crystal, symmetry, theory, sum of IR intensities [km/mol]
BaVOF4, Fdd2, ML-r²SCAN+U and HSE06, 2689
KY2Mg2ClF14, P-1, ML-DFT (r2SCAN), 5760
CaCo2F6, "P31, trigonal", ML-r²SCAN and HSE06, 2085
Bi4TeS5, "C2/m, monoclinic", ML-r²SCAN+rVV10 and r²SCAN, 10078